Surrogate-model predictions for real and hypothetical materials (not first-principles results).

## Rb2Mg3Ga3H17 [P-1]
ML-r2SCAN+rVV10 results
estimated E_gap: 4.61 eV

## Nb2CoCu2SnWS10 [P63mc]
ML-r2SCAN+rVV10 results
estimated E_gap: 0.00 eV